# Values estimated by a neural network for materials that may not exist

MnGeO<sub>4</sub> in #51 was studied in ML-HSE06, where its predicted lowest direct bandgap equals 2.6 eV.
Within ML-HSE06, TlAgB<sub>2</sub>I<sub>8</sub> in #148 is found to have a predicted lowest direct bandgap of 3.8 eV.
K<sub>5</sub>YZr<sub>2</sub>OF<sub>14</sub> in #5 was studied in ML-HSE06, where its predicted lowest direct bandgap equals 7.3 eV.
V<sub>3</sub>Cu<sub>9</sub>BO<sub>13</sub> in #15 was studied in ML-HSE06, where its predicted lowest direct bandgap equals 1.9 eV.